Predictions of a model fitted to DFT for known or invented materials (not first-principles results):

Crystal, Theory, Remark, Formation energy [eV/atom]
amorphous Si68Ba23Ge9 oxide, ML-r²SCAN+rVV10, a learned potential made the glass, -2.96
"hafnium zirconium oxynitride glass (Zr/(Hf+Zr) = 0.04, N/(N+O) = 0.31)", ML-r²SCAN+rVV10, a learned potential made the glass, -3.07
amorphous Co70Al30 oxide, ML-r²SCAN+rVV10, a learned potential made the glass, -2.15
Si0.46Al0.24Y0.23Ti0.07O1.77 glass, ML-r²SCAN+rVV10, a learned potential made the glass, -3.25